# Estimates from a network trained on simulations for possibly hypothetical materials (not calculations)

According to ML-r2SCAN, the (110) surface of CdMg(AsO4)F (space group C2/c) (from the bulk band edges) has an ionization potential of 8.04 eV. According to ML-HSE06, hafnium titanate(100) surface (space group Cmmm) (from the bulk band edges) has an ionization potential of 8.45 eV. At the ML-HSE06 level, the (100) surface of BaTiO3 (space group Pnma) (from the bulk band edges) shows an ionization potential of 6.87 eV. According to ML-r2SCAN, S4Sc2Sr(011) surface (space group Cccm) (from the bulk band edges) has an ionization potential of 6.19 eV. At the ML-HSE06 level, the (011) surface of Mg2SiSe4 (space group Pnma) (from the bulk band edges) shows an ionization potential of 6.56 eV. According to ML-HSE06, In4Se8Sn(121) surface (space group P-4) (from the bulk band edges) has an ionization potential of 6.43 eV. According to ML-r2SCAN, AsRb3S3(110) surface (space group P2_13) (from the bulk band edges) has an ionization potential of 4.44 eV. At the ML-HSE06 level, Ca2FeO6V(010) surface (space group P2_1/c) (from the bulk band edges) shows an ionization potential of 7.40 eV. At the ML-r²SCAN+rVV10 level, Cr2S6Sr3(0001) surface (space group R-3c) (from the bulk band edges) shows an ionization potential of 4.97 eV. According to ML-HSE06, B2HoN4Nd(01-1) surface (space group P1) (from the bulk band edges) (remark: 4f levels left out) has an ionization potential of 4.47 eV. According to ML-HSE06, FLiO2Zn2(100) surface (space group Cmc2_1) (from the bulk band edges) has an ionization potential of 7.32 eV. At the ML-HSE06 level, barium zirconium borate(11-26) surface (space group R-3) (from the bulk band edges) shows an ionization potential of 7.67 eV. According to ML-r2SCAN, As2Ba3O6(10-11) surface (space group R-3c) (from the bulk band edges) has an ionization potential of 4.39 eV. According to ML-r2SCAN, Cu2SeTe2Zr(10-1) surface (space group C2/m) (from the bulk band edges) has an ionization potential of 4.61 eV. According to ML-HSE06, Ca3O7Sr2Ti(20-1) surface (space group C2) (from the bulk band edges) has an ionization potential of 5.10 eV. According to ML-r2SCAN, AlI3O3(100) surface (space group P2_1/c) (from the bulk band edges) has an ionization potential of 5.93 eV. According to ML-HSE06, the (10-1) surface of Ca5TaN5 (space group P21) (from the bulk band edges) has an ionization potential of 3.14 eV. At the ML-r2SCAN level, the (010) surface of Na2Ti2O5 (space group P21/c) (from the bulk band edges) shows an ionization potential of 5.98 eV. According to ML-r²SCAN+rVV10, bismuth(III) oxide(101) surface (space group Pnma) (from the bulk band edges) has an ionization potential of 5.44 eV. According to ML-r2SCAN, Ge6O16SSe(010) surface (space group P2/c) (from the bulk band edges) has an ionization potential of 8.04 eV. At the ML-r²SCAN+rVV10 level, H8N3Na(131) surface (space group C222_1) (from the bulk band edges) shows an ionization potential of 4.26 eV. According to ML-r2SCAN, AlAuSTe(010) surface (space group Cc) (from the bulk band edges) has an ionization potential of 5.73 eV. According to ML-HSE06, Mn4SSe3(11-20) surface (space group R3m) (from the bulk band edges) has an ionization potential of 6.44 eV. At the ML-r2SCAN level, O2PtRb2(211) surface (space group I4/mmm) (from the bulk band edges) shows an ionization potential of 3.37 eV. According to ML-HSE06, Cl2IKMn(112) surface (space group P2_1/m) (from the bulk band edges) has an ionization potential of 6.94 eV. According to ML-r2SCAN, AlIn2P3(101) surface (space group I-4m2) (from the bulk band edges) has an ionization potential of 5.32 eV. At the ML-HSE06 level, the (100) surface of Pb5Ti6SnO18 (space group C2/m) (from the bulk band edges) shows an ionization potential of 5.06 eV. At the ML-r2SCAN level, the (100) surface of AuF (space group I41/amd) (from the bulk band edges) shows an ionization potential of 5.92 eV. At the ML-HSE06 level, O9P3TlZn(120) surface (space group Pbcm) (from the bulk band edges) shows an ionization potential of 8.61 eV. According to ML-r²SCAN+rVV10, BP2Rb3(001) surface (space group C2/c) (from the bulk band edges) has an ionization potential of 2.27 eV. At the ML-r²SCAN+rVV10 level, AsIn3SSe2(110) surface (space group Pmn2_1) (from the bulk band edges) shows an ionization potential of 5.76 eV. At the ML-r²SCAN+rVV10 level, Ag2AsS2(010) surface (space group Pc) (from the bulk band edges) shows an ionization potential of 5.51 eV.